Rough figures, taken from calculations and perturbed at random

* monoclinic hafnium oxide (P2_1/c), nearest-neighbor C(O)–C(O) pair: approximate hybrid DFT (HSE06) (remark: a level of C_O–C_O may be missing) Eb (C(O)[−1] + C(O)[+1] ⇌ (C(O)–C(O))[0], energy released on pairing) 5.04 eV
* alpha-alumina, nearest-neighbor Ga(Al)–C(Al) pair: approximate hybrid DFT (HSE06) (remark: C_Al–Ga_Al(-4) has rearranged away from the named sites; the host may rearrange around C_Al–Ga_Al(-4); C_Al–Ga_Al(-4) may not be converged; the host may rearrange around C_Al(-3)) Eb (C(Al)[−3] + Ga(Al)[−1] ⇌ (C(Al)–Ga(Al))[−4], energy released on pairing) 2.57 eV
* 4H-silicon carbide, nearest-neighbor C(i)–S(C) pair: approximate hybrid DFT (HSE06) (remark: S_C–C_i(-1) has rearranged away from the named sites) Eb (S(C)[0] + C(i)[−1] ⇌ (S(C)–C(i))[−1], energy released on pairing) 2.85 eV
* monoclinic zirconia (P2_1/c), nearest-neighbor Ti(Zr)–Sc(Zr) pair: approximate hybrid DFT (HSE06) Eb (Sc(Zr)[−1] + Ti(Zr)[0] ⇌ (Sc(Zr)–Ti(Zr))[−1], energy released on pairing) 0.2 eV
* ZnO (zinc oxide), nearest-neighbor H(i)–In(Zn) pair: approximate hybrid DFT (HSE06) Eb (In(Zn)[+1] + H(i)[+1] ⇌ (In(Zn)–H(i))[+2], energy released on pairing) -0.66 eV
* bixbyite indium oxide, nearest-neighbor V(In)–N(O) pair: approximate hybrid DFT (HSE06) Eb (Fermi energy at mid-gap, energy released on pairing) 5.85 eV
* quartz (silica) (P3_221), nearest-neighbor S(O)–C(Si) pair: approximate hybrid DFT (HSE06) (remark: C_Si–S_O can rearrange into a lower defect) Eb (C(Si)[0] + S(O)[0] ⇌ (C(Si)–S(O))[0], energy released on pairing) 0.93 eV